Estimated by a model fitted to DFT

formula & functional & remark & result \\
\hline
CoAl(110) on SrO(110) (rock salt structure) & ML-predicted r2SCAN+rVV10 & this method failed a lab check: a work of adhesion's change between two substrates & separation work 1.34 J m⁻² \\
Fm-3m ZrN(100)/I4/m Ti$_4$O$_5$(001) junction & ML-predicted r2SCAN+rVV10 & - & ideal work of separation (W$_{sep}$) 2.14 J m⁻² \\
P63/mmc Ru(0001) on Fm-3m NbN(100) & ML-predicted r2SCAN+rVV10 & - & ideal work of separation (W$_{sep}$) 3.59 J m⁻² \\
P3$_1$21 BiPO$_4$(10-10)/Fm-3m NaH(100) junction & ML-predicted r2SCAN+rVV10 & - & ideal work of separation (W$_{sep}$) 0.79 J m⁻² \\
Pm-3m Sc$_3$InN(111)/P6$_3$mc ZnO(0001)A junction & ML-predicted r2SCAN+rVV10 & this method failed a lab check: work of separation & ideal work of separation (W$_{sep}$) 4.74 J m⁻² \\
Immm Ti3B4(001) on Pnma Nb2C(100) & ML-predicted r2SCAN+rVV10 & - & ideal work of separation (W$_{sep}$) 4.13 J m⁻² \\
R-3m Bi$_2$Se$_3$(0001)/Fm-3m PbF$_2$(111) junction & ML-predicted r2SCAN+rVV10 & - & ideal work of separation (W$_{sep}$) 0.35 J m⁻² \\
Fm-3m TiN(100)/Fm-3m ScS(100) junction & ML-predicted r2SCAN+rVV10 & - & ideal work of separation (W$_{sep}$) 0.79 J m⁻² \\
P6$_3$/mmc Cd(0001)/Fm-3m NbN(100) junction & ML-predicted r2SCAN+rVV10 & - & ideal work of separation (W$_{sep}$) 1.06 J m⁻² \\
I4/mcm Ir3Si(101) on Fm-3m NdTe(100) & ML-predicted r2SCAN+rVV10 & - & ideal work of separation (W$_{sep}$) 2.66 J m⁻² \\
P6$_3$/mmc Ti$_3$AlC$_2$(0001)/Fm-3m NiSi$_2$(110) junction & ML-predicted r2SCAN+rVV10 & - & ideal work of separation (W$_{sep}$) 4.22 J m⁻² \\
I4$_1$md TaP(101)/I4/mmm In(101) junction & ML-predicted r2SCAN+rVV10 & - & ideal work of separation (W$_{sep}$) 1.92 J m⁻² \\
Fd-3m Gd$_2$Ti$_2$O$_7$(100)/I4/mcm Ba$_3$SiO$_5$(001) junction & ML-predicted r2SCAN+rVV10 & - & ideal work of separation (W$_{sep}$) 1.56 J m⁻² \\
La(001) on Al$_2$SiO$_5$(001) & ML-predicted r2SCAN+rVV10 & this method failed a lab check: a work of adhesion's change between two substrates & separation work 1.84 J m⁻² \\
P4/mmm TiAl(110)/Fm-3m Ca(110) junction & ML-predicted r2SCAN+rVV10 & - & ideal work of separation (W$_{sep}$) 1.43 J m⁻² \\
P4/mmm NbIr(110)/Cmc2$_1$ BaZnF$_4$(110) junction & ML-predicted r2SCAN+rVV10 & this method failed a lab check: work of separation & ideal work of separation (W$_{sep}$) 1.62 J m⁻² \\
Pm-3m RuAl(110)/Fd-3m NdMg$_2$(100) junction & ML-predicted r2SCAN+rVV10 & - & ideal work of separation (W$_{sep}$) 3 J m⁻² \\
P6$_3$/mmc Mg(10-10)/I4$_1$/amd GdVO$_4$(110) junction & ML-predicted r2SCAN+rVV10 & this method failed a lab check: work of separation & ideal work of separation (W$_{sep}$) 1.16 J m⁻² \\
I4$_1$/amd ThCl$_4$(100)/R-3m Bi$_2$Te$_3$(0001) junction & ML-predicted r2SCAN+rVV10 & - & ideal work of separation (W$_{sep}$) 0.16 J m⁻² \\
P63/mmc Zr(10-10) on Fdd2 Sr3As4(010) & ML-predicted r2SCAN+rVV10 & this method failed a lab check: work of separation & ideal work of separation (W$_{sep}$) 2.37 J m⁻² \\
Fm-3m LaH$_2$(111)/Fmmm Cs$_2$P$_3$(111) junction & ML-predicted r2SCAN+rVV10 & this method failed a lab check: work of separation & ideal work of separation (W$_{sep}$) 0.62 J m⁻² \\
Im-3m Nb(110) on Pm-3n W(100) & ML-predicted r2SCAN+rVV10 & - & ideal work of separation (W$_{sep}$) 5.36 J m⁻² \\
P-3m1 Ta$_2$C(01-11)/I4/mmm Y$_2$BiO$_2$(001) junction & ML-predicted r2SCAN+rVV10 & - & ideal work of separation (W$_{sep}$) 2.35 J m⁻² \\
Pm-3m NbIr$_3$(110)/P-4m2 InGaSb$_2$(100) [zincblende (110)] junction & ML-predicted r2SCAN+rVV10 & this method failed a lab check: work of separation & ideal work of separation (W$_{sep}$) 3.04 J m⁻² \\